Crystal & Space group & System & Theory & Remark & Result \\
\hline
tetragonal HgGaTeO$_4$ & P4$_1$22 & neutral vacant oxygen site (VO), O-rich & ML-r2SCAN & - & energy of formation 2.36 eV \\
palmierite-type Ba$_3$V$_2$O$_8$ & - & hydrogen at an interstitial site (H$_\text{i}$) & ML-HSE06 & further charges may be stable & E(+/0) - E$_{VBM}$ 3.72 eV \\
a-Si$_{0.64}$Mg$_{0.23}$Ca$_{0.13}$O$_{1.28}$N$_{0.24}$ & - & - & ML-r2SCAN+rVV10 & a learned potential made the glass & ρ 2.73 g/cm³ \\
orthorhombic BaPtS$_2$ & Cmcm & - & ML-r2SCAN and r2SCAN+rVV10 & - & total (electronic + ionic) dielectric constant 16.3 \\